Crystal	Symmetry	Method	Interband ε_2 at 5 eV
VFe4Co3Be16	Pmmn	ML-r²SCAN	8.48
Mg3Pd2Sr	P6/mmm, #191	ML-r²SCAN	2.91
SrPBAs	P4/nmm, #129	ML-r²SCAN	7.06
Pt2Ga8ZnAl31	Pmm2, #25	ML-r²SCAN	3.09
NiLaNa	P-3m1, #164	ML-r²SCAN	2.68
Sr2Al5V2Pd3	P3m1	ML-r²SCAN	6.15
Pd3Mn	R-3m, #166	ML-r²SCAN	5.96
NbTa3Cd4N8	R-3m, #166	ML-r²SCAN	6.76
Ni3ZrY2	P4/nbm, #125	ML-r²SCAN	8.37
YTi2Pt2	I4/mmm	ML-r²SCAN	12.1
Sc9Ti15N16	C2/m	ML-r²SCAN	7.24
Ga6RhPdBa2	R-3m, #166	ML-r²SCAN	5.89